Rough figures, taken from calculations and perturbed at random

zinc blende gallium arsenide, Mg atom occupying a Ga lattice site neighboring a Ga vacancy defect; approximate hybrid DFT (HSE06) (remark: Mg_Ga–v_Ga can rearrange into a lower defect; v_Ga can rearrange into a lower defect); binding energy (positive if they attract) (Mg_Ga(-1) + v_Ga(-2) → Mg_Ga–v_Ga(-3)) -0.39 eV
4H-silicon carbide, As atom occupying a Si lattice site neighboring a vanadium atom occupying a Si lattice site; approximate hybrid DFT (HSE06); binding energy (positive if they attract) (between neutral defects) 1.44 eV
corundum (alumina), F atom occupying an O lattice site neighboring a Mg atom occupying an Al lattice site; approximate hybrid DFT (HSE06); binding energy (positive if they attract) (Fermi level at mid-gap) 0.71 eV
hexagonal gallium nitride, C atom occupying a Ga lattice site neighboring a C atom occupying a N lattice site; approximate hybrid DFT (HSE06); binding energy (positive if they attract) (C_Ga(+1) + C_N(-1) → C_Ga–C_N(0)) 1.4 eV
beta-gallium oxide (space group No. 12), Be atom occupying a Ga lattice site neighboring an O vacancy defect; approximate hybrid DFT (HSE06); binding energy (positive if they attract) (Be_Ga(-1) + v_O(+2) → Be_Ga–v_O(+1)) 1.94 eV
m-hafnium oxide, Al atom occupying a Hf lattice site neighboring a Sc atom occupying a Hf lattice site; approximate hybrid DFT (HSE06); binding energy (positive if they attract) (Fermi level at the conduction band's bottom) -0.46 eV
HfZrO4 (space group Pc), vacancy of O next to a vacancy of Zr, an ordered alloy; approximate hybrid DFT (HSE06) (remark: v_O–v_Zr(-6) may not be converged; v_Zr can rearrange into a lower defect); binding energy (positive if they attract) (v_O(-2) + v_Zr(-4) → v_O–v_Zr(-6)) -0.53 eV
diamond cubic Si (space group Fd-3m), In on Si's site next to Sb on Si's site; approximate hybrid DFT (HSE06); binding energy (positive if they attract) (In_Si(-1) + Sb_Si(+1) → In_Si–Sb_Si(0)) 0.4 eV
w-aluminum nitride, Sc atom occupying an Al lattice site neighboring a N vacancy defect; approximate hybrid DFT (HSE06); binding energy (positive if they attract) (between neutral defects) 1.51 eV
α-quartz silica (space group No. 154), Zr atom occupying a Si lattice site neighboring a Si vacancy defect; approximate hybrid DFT (HSE06) (remark: Zr_Si–v_Si(-4) can rearrange into a lower defect; Zr_Si–v_Si(-4) has rearranged away from the named sites; Zr_Si–v_Si(-4) may not be converged; Zr_Si–v_Si can rearrange into a lower defect; v_Si(-4) may not be converged); binding energy (positive if they attract) (Zr_Si(0) + v_Si(-4) → Zr_Si–v_Si(-4)) 1.97 eV
rutile SnO2 (space group P42/mnm), Sb on Sn's site next to Sb on Sn's site; approximate hybrid DFT (HSE06); binding energy (positive if they attract) (between neutral defects) -0.83 eV
zircon-type hafnium silicate, F atom occupying an O lattice site neighboring an Y atom occupying a Hf lattice site; approximate hybrid DFT (HSE06); binding energy (positive if they attract) (Fermi level at mid-gap) 0.78 eV
beta-silicon nitride, Al atom occupying a Si lattice site neighboring an O atom occupying a N lattice site; approximate hybrid DFT (HSE06); binding energy (positive if they attract) (Fermi level at the valence band's top) 0.46 eV
sinoite (disilicon dinitride oxide), C atom occupying a N lattice site neighboring an O vacancy defect; approximate hybrid DFT (HSE06); binding energy (positive if they attract) (C_N(0) + v_O(+2) → C_N–v_O(+2)) 0.27 eV
diamond (carbon), substitutional B impurity neighboring a substitutional O impurity; approximate hybrid DFT (HSE06); binding energy (positive if they attract) (between neutral defects) 4.62 eV